| compound | theory | remark | electron barrier [eV] |
|---|---|---|---|
| GaP with an a-ScTaO4 overlayer | ML-r²SCAN with hybrid band edges | a learned potential made the glass; this method failed a lab check | 1.04 |